Rough figures, taken from calculations and perturbed at random.

Approximate r2SCAN+rVV10 with HSE06 band edges puts the electron barrier from the lower sheet into the upper for a bilayer with CdI₂ on top of GaS at -0.15 eV.
Property: transition level above valence band (-2/-3); system: a Si-on-Sb substitution complexed with a Ga monovacancy in zinc blende GaSb (F4̄3m, No. 216) (remark: Si_Sb–v_Ga can rearrange into a lower defect); approximate r²SCAN value: 0.13 eV.
In the case of a Si antisite on the C site complexed with a vanadium-on-Si substitution in 4H-SiC, the binding energy (positive if they attract) (between neutral defects) from approximate HSE is about 1.0 eV.
Approximate r2SCAN+rVV10 with HSE06 band edges puts the hole barrier from the lower sheet into the upper for a bilayer with SiH on top of WSTe (remark: this method failed a lab check: barrier for holes) at about 0.97 eV.
Note on a-ZrO₂ with a crystalline HfN metal gate, with 2 O/nm² at the interface (remark: a learned potential made the glass): unrelaxed work of separation with approximate r²SCAN is 4.77 J/m².
Checked the approximate r²SCAN unrelaxed work of separation for a-HfO₂ with a crystalline HfWC₂ metal gate (remark: a learned potential made the glass) and got about 2.33 J/m².
For a-Ti₀.₅₀Si₀.₅₀/Si interface model 3 with As_Si in plane 5 (site 1, 4 Si in the first shell), the shift of the electron barrier expected from approximate r2SCAN (VASP, relaxed) is -0.41 eV.
The value we adopt for the approximate HSE migration barrier (along [0 0 1]) of Cuᵢ diffusion in ZrSiO₄ (I4₁/amd, No. 141, zircon-type, 2+ charge state, unpaired electrons: 1) is about 0.15 eV.
